# Neural-network predictions for possibly hypothetical materials (not first-principles results)

Calculations on an InxGa1−xP (x = 0.125)/ZnS heterostructure (substrate: Ge(110)) with ML-HSE06 with spin–orbit coupling (remark: this method failed a lab check) yield a conduction-band edge of ZnS above that of In0.125Ga0.875P of -0.15 eV.
Calculations on an InP1−xSbx (x = 0.625)/MgSe1−xTex (x = 0.75) heterostructure (substrate: CdS0.0625Te0.9375(001)) with ML-HSE06 with spin–orbit coupling (remark: this method failed a lab check) yield a conduction-band edge of MgSe0.25Te0.75 above that of InP0.375Sb0.625 of 1.33 eV.